A fitted model's guesses for real and hypothetical materials.

ML-r²SCAN run on YSc2RhAl3Si2 [#38] finished: elastic constant (C12) = 71 GPa
ML-r2SCAN+U run on Mn2SrS5 [#12] finished: elastic constant (C12) = 27 GPa